1. TiAl(101) on NiGe(011) (MnP structure): ML-r2SCAN+rVV10 (remark: this method failed a lab check) reversible work per unit area to separate the interface into two free surfaces 2.9 J m-2
2. Cr(110)/orthorhombic perovskite-structured SrSnO₃(001) interface: ML-r2SCAN+rVV10 (remark: this method failed a lab check) reversible work per unit area to separate the interface into two free surfaces 3.3 J m-2
3. NiAl(110)/In₂O₃(112̄0) (corundum type) interface: ML-r2SCAN+rVV10 (remark: this method failed a lab check) reversible work per unit area to separate the interface into two free surfaces 2.0 J m-2
4. V(110)/TiSi₂(010) (C49 type) interface: ML-r2SCAN+rVV10 (remark: this method failed a lab check) reversible work per unit area to separate the interface into two free surfaces 4.5 J m-2
5. Ni(001) on Sr-ended SrMoO3(001) (cubic perovskite structure): ML-r2SCAN+rVV10 (remark: this method failed a lab check) reversible work per unit area to separate the interface into two free surfaces 1.6 J m-2
6. Cd(0001)/rutile-structured IrO₂(101) interface: ML-r2SCAN+rVV10 (remark: this method failed a lab check) reversible work per unit area to separate the interface into two free surfaces 1.7 J m-2
7. TiAl(101)/B-terminated aluminium diboride-structured ScB₂(0001) interface: ML-r2SCAN+rVV10 (remark: this method failed a lab check) reversible work per unit area to separate the interface into two free surfaces 5.6 J m-2
8. CoAl(110)/Hf-terminated orthorhombic perovskite-structured SrHfO₃(101) interface: ML-r2SCAN+rVV10 (remark: this method failed a lab check) reversible work per unit area to separate the interface into two free surfaces 1.6 J m-2
9. Pd(001) on B-ended YB2(0001) (aluminium diboride structure): ML-r2SCAN+rVV10 (remark: this method failed a lab check) reversible work per unit area to separate the interface into two free surfaces 5.0 J m-2
10. CuAu(101)/β-NaFeO2-structured LiGaO₂(100) interface: ML-r2SCAN+rVV10 (remark: this method failed a lab check) reversible work per unit area to separate the interface into two free surfaces 1.5 J m-2
11. Pd(111)/Al-terminated 312 MAX-structured Ti₃AlC₂(0001) interface: ML-r2SCAN+rVV10 (remark: this method failed a lab check) reversible work per unit area to separate the interface into two free surfaces 4.6 J m-2
12. NiAl(110)/O-terminated delafossite-structured PdCoO₂(0001) interface: ML-r2SCAN+rVV10 (remark: this method failed a lab check) reversible work per unit area to separate the interface into two free surfaces 3.3 J m-2
13. Os(0001) on YAlO3(001) (orthorhombic perovskite structure): ML-r2SCAN+rVV10 (remark: this method failed a lab check) reversible work per unit area to separate the interface into two free surfaces 1.7 J m-2
14. Al(111)/MnP-structured IrSi(010) interface: ML-r2SCAN+rVV10 (remark: this method failed a lab check) reversible work per unit area to separate the interface into two free surfaces 3.1 J m-2
15. Ru(0001)/Ti-terminated 211 MAX-structured Ti₂SnC(0001) interface: ML-r2SCAN+rVV10 (remark: this method failed a lab check) reversible work per unit area to separate the interface into two free surfaces 5.7 J m-2
16. TiAl(101)/Sn-terminated orthorhombic perovskite-structured SrSnO₃(010) interface: ML-r2SCAN+rVV10 (remark: this method failed a lab check) reversible work per unit area to separate the interface into two free surfaces 3.3 J m-2
17. Sb(0001) on LiYF4(112) (scheelite structure): ML-r2SCAN+rVV10 (remark: this method failed a lab check) reversible work per unit area to separate the interface into two free surfaces 0.2 J m-2
18. Os(0001)/ζ-Fe2N-structured V₂C(111) interface: ML-r2SCAN+rVV10 (remark: this method failed a lab check) reversible work per unit area to separate the interface into two free surfaces 4.5 J m-2
19. NiAl(110) on MoO2(−101) (tugarinovite structure): ML-r2SCAN+rVV10 (remark: this method failed a lab check) reversible work per unit area to separate the interface into two free surfaces 1.4 J m-2
20. Al₃Sc(111)/rock salt-structured ScN(001) interface: ML-r2SCAN+rVV10 (remark: this method failed a lab check) reversible work per unit area to separate the interface into two free surfaces 1.3 J m-2
21. Bi(0001) on LaPO4(010) (monazite structure): ML-r2SCAN+rVV10 (remark: this method failed a lab check) reversible work per unit area to separate the interface into two free surfaces 0.3 J m-2
22. Cu(111) on Si-ended Ti3SiC2(0001) (312 MAX structure): ML-r2SCAN+rVV10 (remark: this method failed a lab check) reversible work per unit area to separate the interface into two free surfaces 3.4 J m-2
23. W(110)/C49-structured HfSi₂(111) interface: ML-r2SCAN+rVV10 (remark: this method failed a lab check) reversible work per unit area to separate the interface into two free surfaces 4.1 J m-2
24. Cr(110)/γ-LiAlO2-structured LiAlO₂(100) interface: ML-r2SCAN+rVV10 (remark: this method failed a lab check) reversible work per unit area to separate the interface into two free surfaces 0.9 J m-2